These notes report only estimates from a machine-learned model of what the named methods would give, not calculations or measurements. Some random noise has been added.

In estimated r²SCAN, the minimum segregation energy (interface minus semiconductor interior, at the most favourable site) associated with the europium disilicide/silicon (110) heterointerface hosting a single Co interstitial (remark: an idealized interface) is -2.5 eV.
The value we adopt for the estimated r²SCAN interface segregation energy (referenced to the dopant inside the semiconductor, negative if the best interface site attracts it) of P on the Si sublattice where Y₂Au meets SiGe (001) (remark: an idealized interface) is -1.81 eV.
The estimated r²SCAN value of the interfacial dopant segregation energy for one B atom in an interstitial position at the interface of silicon (001) with an overlayer of a-Ta₀.₉Nb₀.₁O₂.₅ (remark: an idealized interface; a learned potential made the glass) is -3.1 eV.
According to estimated r²SCAN, the bulk-to-interface transfer energy (dopant energy at the best interface site minus that in the semiconductor) for one vanadium atom in an interstitial position at the interface of aluminum on germanium (111) (remark: an idealized interface) equals about -2.3 eV.
Estimated r²SCAN segregation energy (best interface site versus semiconductor bulk, negative values favour pile-up) for a single In atom replacing Ge where titanium meets germanium (110) (remark: an idealized interface): about -0.7 eV.
For a system consisting of Ga occupying one Si site at the silicon (111) face beneath a layer of Hf₅Si₃ (Mn5Si3 type) (remark: an idealized interface), the estimated r²SCAN segregation energy is about -0.6 eV.
At the estimated r²SCAN level, the segregation energy (final minus initial energy as the dopant leaves the semiconductor interior for the best interface site) for substitutional In on the Ge site at an interface site in the Mo₈P₅ (relaxed from COD 1527600)/germanium (001) stack (remark: an idealized interface) is about -0.7 eV.
Our estimated r²SCAN estimate of the dopant segregation energy for interstitial Hf at the boundary between silicon (111) and a film of ScPd₃ (relaxed from COD 1523568) (remark: an idealized interface) is about -3.8 eV.
The value we adopt for the estimated r²SCAN segregation energy per atom (most stable interface position minus a position inside the semiconductor) of an interstitial Al atom at the plane of contact between Hf₃Si₂ and silicon (001) (remark: an idealized interface) is -2.38 eV.
Entry for a single Li interstitial sitting between the ZrVSi film and the silicon (110) surface (remark: an idealized interface): estimated r²SCAN interfacial segregation energy = -0.5 eV.
Q: What is the estimated r²SCAN dopant segregation energy (positive if the dopant prefers the semiconductor interior to every interface site) for the a-Ta₀.₈B₀.₂O₂.₃/Si₃Ge (001) interface with As occupying one Si site (remark: an idealized interface; a learned potential made the glass)? A: -1.0 eV.
System: a single As atom replacing Ge located at the germanium (110)/Ru₂Si boundary (remark: an idealized interface); functional: estimated r²SCAN; segregation energy (dopant energy at the best interface site minus that inside the semiconductor): -0.8 eV.
Our estimated r²SCAN estimate of the dopant segregation energy (positive if the dopant prefers the semiconductor interior to every interface site) for P on the Ge sublattice at the plane of contact between osmium and germanium (111) (remark: an idealized interface) is about -1.18 eV.
For an interface between nickel monophosphide and silicon (110) containing one O atom in an interstitial position (remark: an idealized interface), the segregation energy per dopant atom expected from estimated r²SCAN is -1.1 eV.
Result for an extra Au atom between lattice sites at an interface site in the yttrium monoselenide/SiGe (001) stack (remark: an idealized interface), estimated r²SCAN level, best-site segregation energy (interface minus semiconductor interior): -2.3 eV.
We consider Be on a host lattice site at the interface of silicon (111) with an overlayer of erbium bismuthide (remark: an idealized interface), for which the estimated r²SCAN interfacial segregation energy is -1.8 eV.
If estimated r²SCAN is used for S on the Si sublattice sitting between the Ti₂In₅ film and the SiGe (001) surface (remark: an idealized interface), the resulting interface segregation energy (referenced to the dopant inside the semiconductor, negative if the best interface site attracts it) is about -3.7 eV.
For one Ti atom in an interstitial position where dimolybdenum carbide (ζ-Fe2N type) meets SiGe (001) (remark: an idealized interface), the segregation energy per atom (most stable interface position minus a position inside the semiconductor) at the estimated r²SCAN level of theory is -3.34 eV.
